{"compound": "Sn₃Se₄", "space_group": "R-3m", "method": "ML-r2SCAN+rVV10", "estimated band-gap energy (incl. SOC) [eV]": 0.00}
{"compound": "Gd₄V₃Ga₄B₁₂W", "space_group": "P2₁", "method": "ML-DFT (r2SCAN)", "remark": "probably metallic, and in good metals electrons carry most of the heat", "minimum lattice thermal conductivity [W m-1 K-1]": 1.54}
{"compound": "AuNi₂Ba₂", "space_group": "Immm", "method": "ML-DFT (r2SCAN)", "ε″ (interband, 5 eV)": 4.14}
{"compound": "(100)-oriented Sb₃AsS₆ surface", "space_group": "Pmn2₁", "method": "ML-r2SCAN+rVV10", "estimated surface band gap [eV]": 0.99}
{"compound": "SnCo₂O₃", "space_group": "C2/c", "method": "ML-r2SCAN+U", "vibrational zero-point energy [meV/atom]": 53.9}
{"compound": "Ga₂Ca₃Sb₄", "space_group": "C2/c", "method": "ML-r2SCAN+rVV10", "estimated direct band gap with SOC [eV]": 0.33}
{"compound": "InMgLa₃S₇", "space_group": "P6₃", "method": "ML-DFT (r2SCAN)", "vibrational free energy at 600 K [meV/atom]": -147}
{"compound": "Ga₃IrSc₈", "space_group": "P6₃mc", "method": "ML-DFT (r2SCAN)", "vt [km s⁻¹]": 2.98}